Machine-learning estimates, not calculations

[ML-predicted r2SCAN+rVV10] Fm-3m Cs2SnCl6(100) on Aea2 Si2CN4(100): separation work = 0.2 J m⁻²
[ML-predicted r2SCAN+rVV10] Pnma CaZrO₃(001)/I4₁/a ZrGeO₄(001) interface: separation work = 1.7 J m⁻²